Estimates only: a machine-learned model predicted what each named method would give, and no value below is a calculation or measurement. Some random noise has been added.

The ML-estimated HSE06 value of the complex binding energy (isolated defects minus complex) for neutral pair from neutral constituents for a defect pair of interstitial aluminum and a molybdenum dopant on a zinc site in B4 zinc oxide is -0.77 eV.
Note on a complex of a Pd dopant on a Zr site and a B interstitial in monoclinic ordered Hf₀.₅Zr₀.₅O₂ (No. 7, chemically ordered alloy): pairing energy for neutral defects (isolated defects minus complex) with ML-estimated HSE06 is 6.5 eV.
For reference, the ML-estimated HSE06 binding energy (positive if they attract) (between neutral defects) for a substitutional vanadium impurity at the Zr site neighboring a Sc interstitial in baddeleyite (zirconia) is 2.2 eV.
For a vacancy–Na defect pair (V_{N}–Na_{Si}) in beta-Si3N4, we find the ML-estimated HSE06 complex binding energy (positive means attraction) for neutral defects to be 6.1 eV.
[ML-estimated HSE06] The association energy for neutral defects (energy released on pairing) for an Au-on-In substitution next to a Cr-on-Ga substitution (AuIn–CrGa) in CuAu-I ordered In$_{0.5}$Ga$_{0.5}$As (P$\bar{4}$m2, ordered alloy) is 0.54 eV.
Applied to F on N's site next to O on N's site in BN (F-43m), ML-estimated HSE06 gives the E$_b$ (neutral defects, energy released on pairing) as about 1.79 eV.
The ML-estimated HSE06 value of the pairing energy (energy cost of separating the pair) for neutral defects for Bi on O's site next to Cl on O's site in bixbyite In2O3 (Ia-3) is 0.46 eV.
ML-estimated HSE06 | the Ge_Al-Hf_i associate in rhombohedral LaAlO3 | Eb (positive = bound) for neutral defects | 0.7 eV
In ML-estimated HSE06, the Eb (energy released on pairing) for neutral defects associated with Sb on Ga's site next to interstitial Cl in β-Ga2O3 (C2/m) is 2.6 eV.
The ML-estimated HSE06 prediction for the complex binding energy for neutral defects (energy released on pairing) of the Te_N–W_i pair in alpha-GaN is 0.4 eV.
The defect binding energy (pair and separate parts all uncharged, positive means bound) that ML-estimated HSE06 assigns to a single Cu adatom in the first coordination shell of a single Li adatom in 1L-MoTe$_2$ is 1.5 eV.
The Eb (neutral pair from neutral constituents, positive = bound) that ML-estimated HSE06 assigns to C on O's site next to Ge on Si's site in α-quartz SiO2 (P3221) is 0.4 eV.
For the O self-interstitial complexed with P substituting for O in α-quartz germanium oxide, the ML-estimated HSE06 association energy (positive means attraction) for neutral pair from neutral constituents is 2.3 eV.
Method: ML-estimated HSE06; property: binding energy (positive if they attract) (between neutral defects); structure: the Se_P–Ta_Ga complex in zinc blende GaP; value: 0.18 eV.
Note on interstitial F next to interstitial Fe in theta-Al2O3 (C2/m): pairing energy for neutral defects (isolated defects minus complex) with ML-estimated HSE06 is 4.8 eV.
We consider the vacancy–Ag complex ($\mathrm{V_{Ga}}$–$\mathrm{Ag_{Ga}}$) in wurtzite GaN, for which the ML-estimated HSE06 binding energy E$_{b}$ (neutral defects, energy cost of separating the pair) is about 0.44 eV.
Going by ML-estimated HSE06, the association energy (neutral pair from neutral constituents, energy cost of separating the pair) for the N-Pd pair (N_O–Pd_Ti) in rutile TiO2 should be 1.0 eV.
